Surrogate-model predictions

Calculations on Fddd TiSi2(111) on P63/mcm Sc5Si3(10-10) with ML-r²SCAN+rVV10 yield a work of separation of 3.08 J/m².
Calculations on P-6m2 LiPd(0001) on R-3 ZnTiO3(10-14) with ML-r²SCAN+rVV10 (remark: this method failed a lab check: work of separation) yield a work of separation of 2.07 J/m².
With ML-r²SCAN+rVV10, we obtain for the Ir(111)–B-terminated aluminium diboride-structured ScB2(0001) interface (remark: this method has passed no lab check, and failed one on pairs that react) a work of separation of 5.22 J/m².
With ML-r²SCAN+rVV10, we obtain for Nb2Se(100) (C2/m)/SiTe2(0001) (P-3m1) a work of separation of 1.24 J/m².
Calculations on Gd2BiO2(001) (I4/mmm)/TiSi2(111) (Fddd) with ML-r²SCAN+rVV10 yield a work of separation of 2.22 J/m².
Calculations on HfSi2(010) (Cmcm)/Cu2CdGeSe4(001) (I-42m) with ML-r²SCAN+rVV10 (remark: this method failed a lab check: work of separation) yield a work of separation of 1.92 J/m².
Calculations on YZn(110) (Pm-3m)/Li2S(111) (Fm-3m) with ML-r²SCAN+rVV10 (remark: this method failed a lab check: work of separation) yield a work of separation of 0.81 J/m².
With ML-r²SCAN+rVV10, we obtain for Co2B(110) (I4/mcm)/Hf3Si2(110) (P4/mbm) a work of separation of 4.91 J/m².
Calculations on P42/mnm CoF2(100) on P-4m2 AlInP2(100) [zincblende (110)] with ML-r²SCAN+rVV10 yield a work of separation of 1.51 J/m².
With ML-r²SCAN+rVV10, we obtain for SiO2(10-11) (P3221)/Li2ZrF6(10-10) (P-31m) a work of separation of 2.05 J/m².
With ML-r²SCAN+rVV10, we obtain for In(110) (I4/mmm)/BaTiF6(10-10) (R-3m) (remark: this method failed a lab check: work of separation) a work of separation of 0.23 J/m².
With ML-r²SCAN+rVV10, we obtain for Pm-3m TaIr3(111) on Pm-3m ScRh3(110) a work of separation of 4.53 J/m².